Rough figures, taken from calculations and perturbed at random

approximate HSE06 run on polar orthorhombic HfO2 (Pca21), tungsten at a hafnium site (remark: some electrons of W_Hf(-4) may be the host's own) finished: CBM-referenced depth of ε(-3/-4) = 0.63 eV
approximate HSE06 run on bixbyite Y2O3, 1NN complex of one Hf atom in place of a host Y atom with Zr at a site normally held by Y finished: (+1/0) level measured from the valence band maximum = 4.61 eV
approximate HSE06 run on diamond cubic Si (Fd-3m), Te_Si substitutional defect in the first coordination shell of substitutional Bi on the Si site finished: Fermi-level-dependent binding energy at mid-gap = -0.29 eV
approximate HSE06 run on 4H-SiC, single Mg atom replacing Si with P occupying one Si site as its nearest neighbour finished: E(0/-1) − E_VBM = 0.9 eV
approximate HSE06 run on tetragonal SrTiO3, Al in place of one Ti atom next to a missing Sr atom (remark: sensitive to the host's soft mode; the perfect host can distort, which the reference lacks; the host may rearrange around Al_Ti–v_Sr(0); the host may rearrange around v_Sr(0)) finished: E_B (neutral) = 1.22 eV
approximate HSE06 run on wurtzite ZnO (P63mc), V_Zn vacancy beside Li replacing a Zn atom (remark: Li_Zn probably holds its hole too weakly here) finished: binding energy of the complex formed via Li_Zn(-1) + v_Zn(-1) → Li_Zn–v_Zn(-2) = 0.07 eV
approximate HSE06 run on α-quartz SiO2, substitutional Zr on the Si sublattice beside P substituting for Si finished: equilibrium binding energy at the valence band's top = 0.12 eV
approximate HSE06 run on w-AlN, Zr on Al's site next to a vacancy of N finished: transition level above valence band (0/-1) = 4.24 eV
approximate HSE06 run on ZnTe (F-43m), nitrogen substituting for tellurium paired with a zinc vacancy (remark: N_Te–v_Zn can rearrange into a lower defect) finished: energy lowering upon pairing, N_Te(-1) + v_Zn(0) + h⁺ → N_Te–v_Zn(0) = 0.62 eV
approximate HSE06 run on diamond-cubic Ge (Fd-3m), F_i interstitial beside a vacancy on the Ge site finished: ε(0/-1) referenced to the valence band edge = -0.15 eV
approximate HSE06 run on monoclinic ZrO2, vacancy of O next to a vacancy of O finished: binding energy (positive if they attract) (v_O(+1) + v_O(+2) → v_O–v_O(+3)) = -0.44 eV
approximate HSE06 run on bixbyite In2O3 (Ia-3), hafnium in place of one indium atom next to a nitrogen atom occupying an oxygen site finished: binding energy of the complex formed via Hf_In(+1) + N_O(-1) → Hf_In–N_O(0) = 0.23 eV
approximate HSE06 run on θ-Al2O3 (C2/m), vacant aluminum site (remark: v_Al(-3) may not be converged) finished: transition level above valence band (-2/-3) = 1.94 eV
approximate HSE06 run on crystalline InGaZnO4, with Ga and Zn ordered in rows, Zn substituting for Ga with substitutional Zn on the Ga site as its nearest neighbour finished: stabilization energy of the pair in Zn_Ga(0) + Zn_Ga(+1) → Zn_Ga–Zn_Ga(+1) = 0.33 eV
approximate r2SCAN run on zinc-blende CdTe, diffusing H interstitials with charge +1 finished: migration barrier (in all three dimensions) = 0.36 eV
approximate HSE06 run on bulk 2H-WSe2, vacant W site immediately neighbouring Nb occupying one W site finished: binding energy for Nb_W(-1) + v_W(0) → Nb_W–v_W(-1) = 0.63 eV
approximate HSE06 run on rutile TiO2 (P42/mnm), complex of a Ga atom occupying a Ti site and Nb on the Ti site (remark: sensitive to the host's soft mode) finished: binding energy (positive if they attract) (Ga_Ti(-1) + Nb_Ti(+1) → Ga_Ti–Nb_Ti(0)) = 0.53 eV
approximate r2SCAN run on ZrSiO4 (I41/amd), migration of interstitial Hf, zircon-type, charge +2 (remark: In r2SCAN a form with the displaced host atom further from the guest, or the host further rearranged, lies up to 0.1 eV below the lowest compact form) finished: migration barrier (along [0 0 1]) = 0.32 eV
approximate HSE06 run on zinc-blende InP (F-43m), single In vacancy and the N-on-P substitution side by side (remark: N_P–v_In can rearrange into a lower defect) finished: -2/-3 thermodynamic level (from VBM) = 0.51 eV
approximate HSE06 run on quartz-type GeO2, P at a site normally held by Ge next to N occupying one O site (remark: the host may rearrange around N_O(+2)) finished: Fermi-level-dependent binding energy at the host's own trapped hole's level = -2.08 eV
approximate r2SCAN run on Si3N4, interstitial Na with charge +1, β-phase finished: migration barrier (along [0 0 1]) = 0.04 eV
approximate r2SCAN run on CaF2, -2 state of O interstitial, fluorite-type (remark: In r2SCAN a form with the displaced host atom further from the guest, or the host further rearranged, lies up to 0.1 eV below the lowest compact form) finished: kinetic barrier to long-range diffusion (in all three dimensions) = 1.49 eV
approximate HSE06 run on 2H-MoS2 (P63/mmc), single S vacancy with an interstitial H atom as its nearest neighbour finished: binding energy (positive if they attract) (v_S(-1) + H_i(0) → v_S–H_i(-1)) = 1.91 eV
approximate HSE06 run on periclase (MgO), vacant O site next to a V_O vacancy finished: energy of the +3/+2 transition above the valence band top = 2.31 eV
approximate r2SCAN run on rhombohedral LaAlO3, +2 state of interstitially diffusing Zn finished: migration enthalpy (in all three dimensions) = 1.15 eV
approximate r2SCAN run on ZnS, mobile interstitial He in the 0 charge state, zinc-blende finished: migration enthalpy (in all three dimensions) = 0.38 eV
approximate HSE06 run on hexagonal La2O3, one Ge atom in place of a host La atom adjacent to Si substituting for La finished: binding energy (positive if they attract) (Ge_La(-1) + Si_La(+1) → Ge_La–Si_La(0)) = 0.51 eV
approximate r2SCAN run on Ga2O3 (C2/m), Co_int in charge state +3, β-phase (remark: r2SCAN's barrier changed by -0.31 eV from the smaller supercell to the larger, so it may not be converged in the cell's size; At the highest saddle the closed shell isn't the lowest electronic state; If the spin changes on the way, to 4 unpaired electrons, the barrier in r2SCAN in the smaller cell could be as low as 1.05 eV; In r2SCAN, in the smaller cell, this record's own spin lies at only 0.96 eV at the highest saddle of the path with 4 unpaired electrons; If the spin changes on the way, to 2 unpaired electrons, the barrier in r2SCAN could be as low as 0.83 eV; If the spin changes on the way, to 2 unpaired electrons, the barrier in HSE06 could be as low as 0.78 eV; In r2SCAN, in the smaller cell, this record's own spin lies at only 0.80 eV at the highest saddle of the path with 2 unpaired electrons) finished: migration barrier (along [0 1 0]) = 1.99 eV
approximate HSE06 run on C (Fd-3m), phosphorus on the carbon site next to a carbon interstitial (remark: P_C–C_i(0) is lower with its parts further apart) finished: charge-neutral pair binding energy = 4.27 eV
approximate HSE06 run on wurtzite GaN (P63mc), one Fe atom in place of a host Ga atom as a nearest neighbour of the Be_i defect finished: transition level above valence band (+2/+1) = 1.27 eV
approximate r2SCAN run on BN (P63/mmc), +2 state of W in interstitial configuration, hexagonal, unpaired electrons: 2 finished: diffusion barrier (within the (0 0 1) plane) = 1.86 eV
approximate r2SCAN run on Sc2O3, +2 state of Ni in interstitial configuration, bixbyite, unpaired electrons: 2 finished: activation energy for migration (in all three dimensions) = 1.95 eV